Crystal & Space group & System & Functional & Remark & Result \\
\hline
junction between InAlP (In fraction 0.125) and In0.25Al0.75As0.5625Sb0.4375, pseudomorphic on AlAs0.375P0.625(001) & - & - & ML-HSE06+SOC & this method failed a lab check & valence band lineup (first layer measured from the second layer) -1.45 eV \\
monoclinic RbInO3 & C2/c & - & ML-HSE & - & predicted band-gap energy 3.62 eV \\
triclinic (H3O)Nd(SO4)2 & P-1 & - & ML-r2SCAN+rVV10 & - & mh* 13.2 mₑ \\
tetragonal W3SeS5 & I4/mcm & - & ML-r²SCAN & - & electronic contribution to the dielectric constant from r2SCAN 10.5 \\
monoclinic TlDyI3Br & Pc & - & ML-r2SCAN+rVV10 & - & mh* 1.29 mₑ \\
cubic WN2 (tungsten dinitride) & Fd-3m & vanadium substitutional on tungsten & ML-r2SCAN with HSE06 band edges & further charges may be stable & (0/−1) thermodynamic transition level above the valence band edge 0.45 eV \\
glassy Ge-Al-O-N (cation ratio Ge:Al = 52:48, N/(N+O) = 0.22) & - & - & ML-r²SCAN & a learned potential made the glass & predicted energy gap including band tails 2.97 eV \\
BaMnO2 & Cmcm & (110) surface & ML-r²SCAN & - & ionisation energy 1.97 eV \\
cubic Pm2Ti2O7 & Fd-3m & - & ML-r²SCAN & - & mh* 1.65 mₑ \\
orthorhombic SmNiB4 & Cmmm & - & ML-LDA & - & heat of formation -0.60 eV per atom \\
junction between GaPSb (Sb fraction 0.1875) and Ge, pseudomorphic on GaAs(110) & - & - & ML-HSE06+SOC & this method failed a lab check & valence band lineup (first layer measured from the second layer) -0.58 eV \\
AlN(10-10)/VP4 interface & - & - & ML-r2SCAN with HSE06 band edges & this method failed a lab check & ΦBn 2.24 eV \\
triclinic C11H12ClO4P & P-1 & - & ML-r2SCAN+rVV10 & - & me* 6.8 mₑ \\
CaAl6Ga8NiAg & P1 & - & ML-r²SCAN & - & heat of formation -0.13 eV per atom \\
rhombohedral V4Mo3Al & R3m & - & ML-r²SCAN & - & Drude plasma energy ħΩ_p 3.16 eV \\
glassy ZnGaCaInOx (Zn:Ga:Ca:In = 35:28:19:18) & - & - & ML-r²SCAN & a learned potential made the glass & low-frequency dielectric constant 13.0 \\